Estimated by a model fitted to DFT

Formula	Symmetry	Case	Method	Remark	Result
fluorite CaF2	-	nearest-neighbor pair of a Cl interstitial and B substituting for Ca	ML-HSE06	shallow levels aren't counted	transition level above valence band (+1/0) 3.46 eV
4H-SiC	P63mc	Al on Si's site next to Al on Si's site	estimated HSE06	-	complex binding energy with E_F at mid-gap -0.52 eV
monoclinic HfO2	P21/c	Nb_Hf substitution next to an iron interstitial	estimated HSE06	-	binding energy with pair and constituents neutral 0.33 eV
quartz-type GeO2	-	complex of Ni at a Ge site and a Ge_i interstitial	ML-estimated HSE06	shallow levels aren't counted	thermodynamic +1/0 level above the valence band 2.42 eV
wurtzite AlN	P63mc	nearest-neighbour pair of one H atom in an interstitial position and a single Ti atom replacing Al	ML-predicted HSE06	shallow levels aren't counted	transition level for +2/0 relative to the VBM 2.3 eV
TaC	-	Be on the Ta site paired with a Ta vacancy, rock-salt	surrogate r2SCAN	-	migration barrier 4.33 eV
zinc-blende ZnTe	-	nearest-neighbour pair of P on the Te sublattice and one N atom in an interstitial position	surrogate HSE06	-	binding energy (positive if they attract) (P_Te(-1) + N_i(-1) → P_Te–N_i(-2)) -0.05 eV
α-quartz SiO2	-	Sn on Si's site next to Sn on Si's site	ML-estimated HSE06	shallow levels aren't counted	0/-1 level relative to the VBM 5.94 eV
bulk 2H-WS2	-	nitrogen in place of one sulfur atom next to a K_i interstitial	ML-estimated HSE06	-	charge-conserving binding energy for N_S(-1) + K_i(+1) → N_S–K_i(0) 0.75 eV
zinc-blende GaAs	-	Hf at a Ga site paired with a N_As substitution	surrogate HSE06	-	binding energy, neutral complex from neutral partners 0.42 eV
bixbyite In2O3	Ia-3	La on In's site next to interstitial Mn	ML-HSE06	-	association energy for La_In(0) + Mn_i(+4) → La_In–Mn_i(+4) 0.1 eV
β-Ga2O3	C2/m	As_Ga-F_O complex	ML-predicted HSE06	-	association energy for As_Ga(0) + F_O(+1) → As_Ga–F_O(+1) 0.45 eV
ZnSe	F-43m	+1 state of Cr interstitial, zinc-blende	ML-r2SCAN	-	diffusion barrier 0.49 eV
α-Al2O3	R-3c	fluorine interstitial beside titanium replacing an aluminum atom	surrogate HSE06	shallow levels aren't counted	+1/0 thermodynamic level (from VBM) 1.08 eV
bulk hexagonal BN	-	F on the N site beside C replacing a N atom	estimated HSE06	shallow levels aren't counted	0/-1 ionization level above the VBM 4.23 eV
Hf0.5Zr0.5O2 in hafnia's polar orthorhombic form, with Hf and Zr in alternate (001) planes	-	one Mn atom in an interstitial position directly beside one W atom in place of a host Hf atom	surrogate HSE06	shallow levels aren't counted	transition level above valence band (-4/-5) 5.48 eV
ZnS	-	Sn_Zn with a neighbouring V_Zn [0], zinc-blende	surrogate HSE06	-	migration energy 1.66 eV
zircon, ZrSiO4	-	B at a Si site paired with an extra, interstitial N atom	surrogate HSE06	shallow levels aren't counted	distance of the +3/+2 level below the conduction band 6.26 eV
SiGe, ordered as zinc blende (the real alloy is random)	-	C_Si-N_i pair	surrogate HSE06	shallow levels aren't counted	0/-1 level relative to the VBM 0.62 eV
monoclinic ZrO2	P21/c	interstitial N adjacent to substitutional Si on the Zr site	estimated HSE06	shallow levels aren't counted	transition level above valence band (-1/-2) 3.67 eV
cubic BAs	-	In_B-H_i pair	ML-HSE06	-	binding energy when E_F lies at the valence band's top 0.39 eV
rutile TiO2	-	W_Ti substitution beside substitutional Nb on the Ti sublattice	ML-predicted HSE06	shallow levels aren't counted	thermodynamic charge transition level (+3/+2) from the valence band 2.68 eV
rutile SnO2	P42/mnm	nearest-neighbor pair of sodium replacing a tin atom and substitutional gallium on the tin sublattice	estimated HSE06	-	binding energy in the neutral charge state 1.35 eV
wurtzite ZnO	P63mc	complex of the Cl-on-O substitution and an interstitial Co atom at nearest-neighbour separation	estimated HSE06	-	binding energy (positive if they attract) (Fermi level at the valence band's top) -1.43 eV